Task: estimate the ML-DFT (r2SCAN) result for hexagonal CoZr<sub>10</sub>As<sub>5</sub> [#194].
Answer: slope of ln(magnetic moment) vs. ln(volume) 4.5

Task: estimate the ML-DFT (r2SCAN) result for orthorhombic Co<sub>5</sub>Sr [#74].
Answer: slope of ln(magnetic moment) vs. ln(volume) 0.4

Q: What does ML-r2SCAN+U give for Ba3Cr(BO3)3 [R-3]?
A: The slope of ln(magnetic moment) vs. ln(volume) is 0.1.

Q: What does ML-DFT (r2SCAN) give for Ba6Mg6Al6Ga3Ir [P-4m2]?
A: The slope of ln(magnetic moment) vs. ln(volume) is 1.2.

Q: What does ML-DFT (r2SCAN) give for monoclinic Cr<sub>3</sub>Ti<sub>2</sub>Si [#12]?
A: The slope of ln(magnetic moment) vs. ln(volume) is 8.1.

Task: estimate the ML-r2SCAN+rVV10 result for monoclinic Cr<sub>2</sub>SbTe<sub>6</sub> [#12].
Answer: slope of ln(magnetic moment) vs. ln(volume) 0.4

Task: estimate the ML-DFT (r2SCAN) result for triclinic PdGa<sub>2</sub>Al<sub>6</sub>MnLa<sub>24</sub> [#1].
Answer: slope of ln(magnetic moment) vs. ln(volume) 1.0

Q: What does ML-r2SCAN+U give for tetragonal Mn<sub>2</sub>Ba<sub>3</sub>O<sub>6</sub> [#139]?
A: The slope of ln(magnetic moment) vs. ln(volume) is 0.2.

Q: What does ML-DFT (r2SCAN) give for tetragonal Ni<sub>6</sub>FeSi [#123]?
A: The slope of ln(magnetic moment) vs. ln(volume) is 0.6.

Task: estimate the ML-r2SCAN+U result for orthorhombic NiVO<sub>3</sub> [#74].
Answer: slope of ln(magnetic moment) vs. ln(volume) 0.3

Task: estimate the ML-DFT (r2SCAN) result for Y5V2Ir7 [C2/c].
Answer: slope of ln(magnetic moment) vs. ln(volume) 6.4

Task: estimate the ML-r2SCAN+U result for CuZrO(MgO3) [Pnma].
Answer: slope of ln(magnetic moment) vs. ln(volume) 0.1

Q: What does ML-r2SCAN+rVV10 give for K6CoS4 [P63mc]?
A: The slope of ln(magnetic moment) vs. ln(volume) is 0.1.

Task: estimate the ML-r2SCAN+U result for orthorhombic CoNiCaO<sub>4</sub> [#74].
Answer: slope of ln(magnetic moment) vs. ln(volume) 1.1

Q: What does ML-DFT (r2SCAN) give for YLu4Co3Ag4 [R-3m]?
A: The slope of ln(magnetic moment) vs. ln(volume) is 1.3.